Estimates, from a fitted model

# ML-estimated longitudinal speed of sound [km/s]; ML-estimated hardness [HV]; ML-estimated Debye temperature [K]; ML-estimated rigidity modulus [gigapascals]
FePd2Sn | 4.38, 280, 235, 37.4
LuNi0.9Co0.1Sb | 4.46, 673, 312, 62
Ni3O (I-4, No. 82) | 5.7, 465, 375, 63
Hf0.7056Zr0.4144Sb0.9Ir0.98 | 4.48, 802, 273, 76
LiBa4(AlAs2)3 | 4.08, 423, 246, 27.2
WSI4 | 2.10, 116, 115, 8.4
MnMgGeSe4 | 3.80, 252, 234, 19.3
TiZnNi2As2 | 5.2, 578, 333, 53
NaGeSb | 3.42, 203, 229, 17.1
BaInTe3 (R-3) | 2.78, 154, 155, 13.5
SrGeSb | 3.76, 299, 226, 24.6
Cu0.52Tl0.48InTe2 (I-42d, No. 122) | 2.89, 145, 165, 15.1
Fe2Co2O5 | 7.0, 753, 497, 62
FePtSb | 4.00, 397, 221, 35.2
Ce2S5 | 4.70, 361, 296, 33.1
Ce6Ga23Si | 4.29, 365, 285, 43.6
YPtSi | 4.90, 732, 303, 65
KNiGe | 3.49, 243, 202, 13.3
Zr3P2 | 6.0, 960, 368, 70
ZnH4SO6 | 4.88, 199, 396, 19.2
TmNiIr | 4.31, 806, 263, 70
NiAg2 | 4.14, 197, 265, 38.5
W0.7Ru0.3 | 5.1, 894, 354, 125
Mg3Al2S12Ge3 | 5.5, 409, 361, 27.9